Machine-learning estimates, not calculations

Within ML-estimated r2SCAN+rVV10, P4<sub>2</sub>/mnm ZnF<sub>2</sub>(100) with a Fm-3m Rb<sub>2</sub>Se(110) overlayer is found to have an ideal work of separation (W<sub>sep</sub>) of 0.8 J/m^2. P4<sub>2</sub>/m PdS(101) with an Im-3m Mo(110) overlayer was studied in ML-estimated r2SCAN+rVV10 (remark: this method failed a lab check: work of separation), where its ideal work of separation (W<sub>sep</sub>) equals 3.3 J/m^2. Cmc2<sub>1</sub> Ca<sub>3</sub>Ti<sub>2</sub>O<sub>7</sub>(100) with a P4/mmm TiAl(001) overlayer was studied in ML-estimated r2SCAN+rVV10 (remark: this method failed a lab check: work of separation), where its ideal work of separation (W<sub>sep</sub>) equals 2 J/m^2. Within ML-estimated r2SCAN+rVV10, C2/m TaAs2(10-1) on P4/mbm Ta3B2(110) is found to have an ideal work of separation (W<sub>sep</sub>) of 3.9 J/m^2. Within ML-estimated r2SCAN+rVV10, Fm-3m MgS(100) with a R-3c Ti<sub>2</sub>O<sub>3</sub>(11-20) overlayer (remark: this method failed a lab check: work of separation) is found to have an ideal work of separation (W<sub>sep</sub>) of 0.7 J/m^2. Within ML-estimated r2SCAN+rVV10, R-3m NaLuS<sub>2</sub>(0001) with a P6<sub>3</sub>mc PbI<sub>2</sub>(0001) overlayer is found to have an ideal work of separation (W<sub>sep</sub>) of 0.3 J/m^2. Within ML-estimated r2SCAN+rVV10, P2<sub>1</sub>/c SrBiO<sub>3</sub>(10-1) with a P2<sub>1</sub>/m MoTe<sub>2</sub>(001) overlayer (remark: this method failed a lab check: work of separation) is found to have an ideal work of separation (W<sub>sep</sub>) of 0.5 J/m^2. Within ML-estimated r2SCAN+rVV10, P6<sub>3</sub>/mmc C(0001) with a Fm-3m NdSe(100) overlayer is found to have an ideal work of separation (W<sub>sep</sub>) of 0.4 J/m^2. Within ML-estimated r2SCAN+rVV10, I4/mmm Pt<sub>2</sub>Si(100) with a Pm-3m LaPd<sub>3</sub>(111) overlayer is found to have an ideal work of separation (W<sub>sep</sub>) of 2.9 J/m^2. Within ML-estimated r2SCAN+rVV10, R32 Ni<sub>3</sub>Se<sub>2</sub>(10-11) with an Im-3m Fe(100) overlayer is found to have an ideal work of separation (W<sub>sep</sub>) of 2.5 J/m^2. I-42d MgSiAs<sub>2</sub>(100) with a P6/mmm MgB<sub>2</sub>(0001) overlayer was studied in ML-estimated r2SCAN+rVV10 (remark: this method failed a lab check: work of separation), where its ideal work of separation (W<sub>sep</sub>) equals 2.1 J/m^2. Within ML-estimated r2SCAN+rVV10, Pm-3m SrHg(100) with a P4/nmm Ta<sub>2</sub>Se(001) overlayer is found to have an ideal work of separation (W<sub>sep</sub>) of 1.2 J/m^2. Within ML-estimated r2SCAN+rVV10, P42/mnm RuO2(101) on P-3m1 Ag2F(10-10) is found to have an ideal work of separation (W<sub>sep</sub>) of 1.3 J/m^2. Pmc21 AlGaN2(010) [wurtzite (10-10)] on P212121 ZnO2H2(001) was studied in ML-estimated r2SCAN+rVV10, where its ideal work of separation (W<sub>sep</sub>) equals 1.9 J/m^2. Cmcm KCuO<sub>2</sub>(110) with a P6<sub>3</sub>/mmc Hf(0001) overlayer was studied in ML-estimated r2SCAN+rVV10 (remark: this method failed a lab check: work of separation), where its ideal work of separation (W<sub>sep</sub>) equals 6 J/m^2. P63/mmc Ti(0001) on I4/mmm NbGa3(001) was studied in ML-estimated r2SCAN+rVV10, where its ideal work of separation (W<sub>sep</sub>) equals 4 J/m^2.